Surrogate-model predictions

compound	functional	ideal work of separation (W_sep) [J m-2]
LaNi2(111) [Fd-3m] on MgAg(111) [Pm-3m]	estimated r2SCAN+rVV10	2.03
Pm-3m RuAl(100) on Fm-3m Cu(100)	estimated r2SCAN+rVV10	3.85